Q: What does ML-r2SCAN give for W6Ge4C (P2)?
A: The colour CIELAB (L*) is 78.

Q: What does ML-r2SCAN give for Sr3In4Ge2 (C2/m)?
A: The colour CIELAB (L*) is 78.

Q: What does ML-r2SCAN give for Ta4GeC2As (P-6m2)?
A: The colour CIELAB (L*) is 78.

Task: estimate the ML-r2SCAN result for Sc2FeCo4Ga (R-3m).
Answer: colour CIELAB (L*) 79

Task: estimate the ML-r2SCAN result for WY2Se (P21/c).
Answer: colour CIELAB (L*) 71

Q: What does ML-r2SCAN give for AlB2-type ytterbium disilicide?
A: The colour CIELAB (L*) is 86.

Task: estimate the ML-r2SCAN result for HgAl2Sn4 (Cmmm).
Answer: colour CIELAB (L*) 92

Q: What does ML-r2SCAN give for ScNi6Zn5 (Cmmm)?
A: The colour CIELAB (L*) is 80.

Task: estimate the ML-r2SCAN result for Sr4Cd3In8Cu2 (P-42m).
Answer: colour CIELAB (L*) 82

Task: estimate the ML-r2SCAN result for Sc4CoZn (F-43m).
Answer: colour CIELAB (L*) 80

Q: What does ML-r2SCAN give for CaMgPt (Pnma)?
A: The colour CIELAB (L*) is 82.

Q: What does ML-r2SCAN give for Mn3Ga4Fe6Pt3 (P41212)?
A: The colour CIELAB (L*) is 78.

Task: estimate the ML-r2SCAN result for Ti2RhSi2 (P4/mbm).
Answer: colour CIELAB (L*) 77

Q: What does ML-r2SCAN give for CaRh2Bi4 (P42/mnm)?
A: The colour CIELAB (L*) is 79.

Q: What does ML-r2SCAN give for ZrTi3Co4 (P4/mmm)?
A: The colour CIELAB (L*) is 76.

Q: What does ML-r²SCAN+rVV10 give for LaY5SnSb2 (Cmce)?
A: The colour CIELAB (L*) is 70.

Q: What does ML-r2SCAN give for Au2Zn2In (I4/mmm)?
A: The colour CIELAB (L*) is 89.

Task: estimate the ML-r²SCAN+U result for PdTiO2 (P21/m).
Answer: colour CIELAB (L*) 65

Q: What does ML-r2SCAN give for Ca2IrZn3Al4 (P-4m2)?
A: The colour CIELAB (L*) is 82.

Task: estimate the ML-r2SCAN result for RuZn2Cu3 (P6/mmm).
Answer: colour CIELAB (L*) 81

Q: What does ML-r2SCAN give for WBe2 (P63/mmc)?
A: The colour CIELAB (L*) is 79.

Q: What does ML-r2SCAN give for ScUNi6Ge2 (C2/m)?
A: The colour CIELAB (L*) is 79.

Task: estimate the ML-r2SCAN result for YSc7B21Ir21Os2 (P4/mmm).
Answer: colour CIELAB (L*) 75

Q: What does ML-r2SCAN give for VCoNiPb (I-4m2)?
A: The colour CIELAB (L*) is 81.

Q: What does ML-r2SCAN give for Li2Tl3Fe3Ni2Pd6 (P21/m)?
A: The colour CIELAB (L*) is 81.

Q: What does ML-r²SCAN+rVV10 give for CaY2ZnN (P4/mmm)?
A: The colour CIELAB (L*) is 69.

Task: estimate the ML-r2SCAN result for NaTiAl2Fe2Ni10 (P4/mmm).
Answer: colour CIELAB (L*) 84

Task: estimate the ML-r2SCAN result for Co2NiPt (Pmma).
Answer: colour CIELAB (L*) 85

Q: What does ML-r2SCAN give for Ca2Zn3Ta4Si (P-4m2)?
A: The colour CIELAB (L*) is 78.

Task: estimate the ML-r2SCAN result for YPdCd (P-62m).
Answer: colour CIELAB (L*) 77

Q: What does ML-r2SCAN give for NiIrPt2 (Cmmm)?
A: The colour CIELAB (L*) is 88.

Q: What does ML-r2SCAN give for ZrCu4Au (F-43m)?
A: The colour CIELAB (L*) is 79.